Surrogate-model predictions

Formula, Symmetry, System, Functional, Remark, (7+/5+) level's depth below the conduction band minimum [eV]
o-HfO₂, Pca2₁, defect pair of O-site Br and O-site S (Br(O)–S(O)), ML-estimated HSE06, shallow levels aren't counted, 5.37